Machine-learning estimates, not calculations

Within ML-estimated HSE06, a Sn-on-Si substitution next to H at an interstitial site (Sn_Si–H_i) in 3C-SiC is found to have a complex binding energy (isolated defects minus complex) for neutral defects of 0.17 eV.
Within estimated r2SCAN, W_i diffusion in rhombohedral LaAlO3 (q = +4) is found to have a migration barrier of 2.53 eV.